# ML estimates

Compound; Space group; Case; Functional; Ionisation energy [eV]
(101)-oriented S4SnZn2 surface; I-42m, No. 121; from the bulk band edges; ML-r2SCAN+rVV10; 6.70
(100)-oriented O3PbSe surface; Pbca, No. 61; from the bulk band edges; ML-DFT (r2SCAN); 6.12
(100)-oriented CrFeMgO4 surface; Imma, No. 74; from the bulk band edges; ML-DFT (r2SCAN); 5.27
(111)-oriented GeLi4S4 surface; Pnma, No. 62; from the bulk band edges; ML-hybrid DFT (HSE06); 5.96
(111)-oriented NiO12P4 surface; C2/c, No. 15; from the bulk band edges; ML-r2SCAN+U; 9.25
(11-1)-oriented BaCaF7Fe surface; P2/c, No. 13; from the bulk band edges; ML-hybrid DFT (HSE06); 9.20
Ba2OS; P4/nmm; (100) surface, from the bulk band edges; ML-hybrid DFT (HSE06); 4.39
(331)-oriented MoO2 surface; Fm-3m, No. 225; from the bulk band edges; ML-DFT (r2SCAN); 5.64
(001)-oriented Cs2S4SrTi surface; I222, No. 23; from the bulk band edges; ML-DFT (r2SCAN); 4.39
(101)-oriented AgBaHS surface; P4/nmm, No. 129; from the bulk band edges; ML-hybrid DFT (HSE06); 4.59
(11-20)-oriented Al4CHfO6 surface; R3c, No. 161; from the bulk band edges; ML-DFT (r2SCAN); 5.84
(011)-oriented B6O11Sr2 surface; P-1, No. 2; from the bulk band edges; ML-r2SCAN+rVV10; 7.16